These notes report only estimates from a machine-learned model of what the named methods would give, not calculations or measurements. Some random noise has been added.

Estimated relaxed film-substrate work of separation for La₂O₃(0001) (A-type sesquioxide type) covered first with a sheet density of 3.3e14 O atoms per cm² and then with Bi(0001) (remark: not checked against measurements) (estimated r²SCAN): 0.3 J/m^2.
[estimated r²SCAN] The dopant segregation energy (positive if the dopant prefers the semiconductor interior to every interface site) for the Mn_i defect where Zr₅Ge₃ meets SiGe(100) (remark: an idealized interface) is -2.53 eV.
Entry for Nb on Ga's site next to Pd on Ga's site in zinc-blende GaAs (F-43m): estimated HSE binding energy (positive if they attract) (between neutral defects) = 0.6 eV.
Estimated HSE binding energy (positive if they attract) (between neutral defects) for F on O's site next to Li on Zn's site in wurtzite ZnO (P63mc): 2.87 eV.
In the case of interstitial Mn next to interstitial Na in zinc-blende GaSb (F-43m), the association energy (energy cost of separating the pair) for neutral pair from neutral constituents from estimated HSE is 0.9 eV.
Entry for the Ti interstitial at the interface between CoSi₂ and Ge(100) (remark: an idealized interface): estimated r²SCAN segregation energy (minimum dopant energy over interface sites minus its energy within the semiconductor) = -3.6 eV.
In this work, the neutral complex binding energy for a single Zr atom replacing Mo immediately neighbouring one vanadium atom adsorbed on the sheet in ML MoS₂ at the estimated HSE level is about 1.68 eV.
For Fe at an interstitial site at the plane of contact between ErBi (relaxed from COD 1539423) and Si(111) (remark: an idealized interface), the solute segregation energy (energy with the dopant at its preferred interface site less that with it in the semiconductor) at the estimated r²SCAN level of theory is -1.32 eV.
When an interface between Ta₀.₇La₀.₃O₂.₂ and Si(100) containing Se substituting for Si (remark: an idealized interface; a learned potential made the glass) is treated with estimated r²SCAN, the segregation energy (best interface site versus semiconductor bulk, negative values favour pile-up) is -0.9 eV.
In the case of Nb(110) in contact with HfO₂(210) (polar orthorhombic hafnia structure) across an interface containing 8.8 atoms of H per square nanometre (remark: this method failed a lab check: a work of adhesion's change between two substrates), the relaxed separation energy per unit area from estimated r²SCAN+rVV10 is about 1.27 J/m^2.
System: a film of Ir(001) on CaF₂(111) (fluorite type) with C at 3.9 atoms per nm² at the interface (remark: this method failed a lab check: a work of adhesion's change between two substrates); functional: estimated r²SCAN+rVV10; relaxed interfacial work of separation: 0.47 J/m^2.
